{"compound": "CrO6SiTa", "space_group": "P-42_1c", "method": "ML-r²SCAN+U and HSE06", "largest longitudinal piezoelectric voltage constant [mV m/N]": 12}
{"compound": "As4Au6S12Zn3", "space_group": "R3", "method": "ML-r2SCAN", "largest longitudinal piezoelectric voltage constant [mV m/N]": 69}
{"compound": "Ba2Ta2O7", "space_group": "P21", "method": "ML-r2SCAN", "largest longitudinal piezoelectric voltage constant [mV m/N]": 33}
{"compound": "CdGa4Sb4Se", "space_group": "R3m", "method": "ML-r2SCAN", "largest longitudinal piezoelectric voltage constant [mV m/N]": 16}
{"compound": "Ba2GaS5Sc", "space_group": "Cmc2_1", "method": "ML-r2SCAN", "largest longitudinal piezoelectric voltage constant [mV m/N]": 31}
{"compound": "InLaS2Te2Zn", "space_group": "P1", "method": "ML-r²SCAN+rVV10 and r²SCAN", "largest longitudinal piezoelectric voltage constant [mV m/N]": 82}
{"compound": "Bi6O16P2Sn", "space_group": "C2", "method": "ML-r2SCAN", "largest longitudinal piezoelectric voltage constant [mV m/N]": 49}
{"compound": "AgLi2P", "space_group": "F-43m", "method": "ML-r2SCAN", "largest longitudinal piezoelectric voltage constant [mV m/N]": 0}
{"compound": "Ba4O12Ta2Te", "space_group": "R3m", "method": "ML-r2SCAN", "largest longitudinal piezoelectric voltage constant [mV m/N]": 49}
{"compound": "HgMgTe4Zn2", "space_group": "I-42m", "method": "ML-r2SCAN", "largest longitudinal piezoelectric voltage constant [mV m/N]": 12}
{"compound": "Ag3AsO4", "space_group": "R3c", "method": "ML-r2SCAN", "largest longitudinal piezoelectric voltage constant [mV m/N]": 106}
{"compound": "BaNbO7PaSr", "space_group": "P1", "method": "ML-r2SCAN", "largest longitudinal piezoelectric voltage constant [mV m/N]": 25}